These calculated values have been blurred a little, so none is exact

We ran approximate HSE06 on hafnium-site tantalum next to a hydrogen interstitial defect (Ta_Hf–Hᵢ) in monoclinic HfO₂ and found that its E_bind (energy released on pairing) for Fermi level at the host's own trapped hole's level is 0.1 eV.